About these data: all values are estimated by a machine-learned model of the named method and are neither calculated nor measured. Some random noise has been added.

The entry for a Ptᵢ-S_Ge pair in zincblende Si₀.₅Ge₀.₅ (F-43m, an ordered alloy) records the ML-predicted HSE06 pairing energy (neutral pair from neutral constituents, positive means attraction) as 1.49 eV.
Applied to an extra C atom between lattice sites at the boundary between silicon(001) and a film of gallium oxide (remark: an idealized interface; a learned potential made the glass), ML-predicted r2SCAN gives the segregation energy (final minus initial energy as the dopant leaves the semiconductor interior for the best interface site) as about -0.9 eV.
The short answer is that the ML-predicted r2SCAN segregation energy (best interface site versus semiconductor bulk, negative values favour pile-up) for an interstitial Na atom at the junction of europium disilicide and germanium(110) (remark: an idealized interface) is about -1.8 eV.
Question: For nickel monoaluminide (110) bonded to bixbyite-structured scandium oxide (110) with F at an areal density of 11.7 nm^-2 in between (remark: not checked against measurements), what is the relaxed film-substrate work of separation in ML-predicted r2SCAN? Answer: 1.4 J m-2.
What does ML-predicted r2SCAN+rVV10 give for the film-substrate work of separation (including relaxation, with the impurity remaining on the surface where it is more stable) of the tungsten(110)/TaN-terminated ε-Fe2N-structured ditantalum nitride (10$\bar{1}$1) boundary decorated with F at a dose of 7.8e14 cm^-2 (remark: this method has passed no lab check, and failed one on pairs that react)? about 1.2 J m-2.
Estimated segregation energy per dopant atom for Nb at an interstitial site in the interfacial region of europium/SiGe(001) (remark: an idealized interface) (ML-predicted r2SCAN): -2.53 eV.
Checked the ML-predicted r2SCAN+rVV10 work of separation (relaxed, with the impurity staying on whichever surface gives the lower energy) for an interface holding 8.6e14 atoms/cm² of F between CuAu(101) and tantalum nitride (110) (rock salt type) (remark: this method has passed no lab check, and failed one on pairs that react) and got 0.5 J m-2.
The pair binding energy (positive means attraction) for neutral defects obtained with ML-predicted HSE06 for Ca_Mo-Pt_Mo in 2H-molybdenum(IV) sulfide is 0.7 eV.
We report the ML-predicted HSE06 association energy (energy cost of separating the pair) for neutral defects for the Au–Ni complex (Au_Ti–Ni_i) in rutile titanium dioxide (#136) as 2.71 eV.
We consider sinoite-structured disilicon dinitride oxide (010) covered first with C at a coverage of 0.56 ML and then with indium(101) (remark: this method failed its lab check), for which the ML-predicted r2SCAN+rVV10 work of separation (relaxed separated slabs minus the joined interface, per unit area, with the impurity on its preferred side) is 0.45 J m-2.
Within the ML-predicted r2SCAN approximation, the bulk-to-interface segregation energy for N on a host lattice site at the buried interface of platinum-covered germanium(111) (remark: an idealized interface) takes the value about -2.1 eV.
Question: For a single As atom replacing Si at the plane of contact between palladium monosilicide (MnP type) and silicon(110) (remark: an idealized interface), what is the dopant segregation energy (positive if the dopant prefers the semiconductor interior to every interface site) in ML-predicted r2SCAN? Answer: about -0.8 eV.
With ML-predicted HSE06, the E_b (energy cost of separating the pair) for neutral defects for Ca_B-Li_B in c-BN is 0.4 eV.
The table lists the ML-predicted r2SCAN work of separation for an overlayer of copper(111) on rock salt-structured titanium nitride (110) with C at 11.1 atoms per nm² at the buried interface (remark: not checked against measurements) as 2.1 J m-2.
